Formula; Space group; Functional; Estimated VBM–CBM gap [eV]
Al2In2SiGeSe2; P-4m2; ML-HSE06 with spin-orbit coupling; 0.94
trigonal InTi₂VSe₆; P3̄1m; ML-HSE06; 0.04
triclinic Sr₅Mo₂P₇; P1̄; ML-HSE06; 0.80
Cu2AlS3; Cc; ML-HSE06; 0.00